Im-3m Ta(110) on I-4 BAsO4(100) was studied in ML-r2SCAN+rVV10 with HSE06 band edges (remark: this method failed a lab check), where its φ$_{Bn}$ equals 1.80 eV.

the hexagonal MoC (10-10)/β-Ba$_{2}$TiO$_{4}$ (001) contact was studied in ML-r2SCAN+rVV10 with HSE06 band edges (remark: this method failed a lab check), where its φ$_{Bn}$ equals 3.86 eV.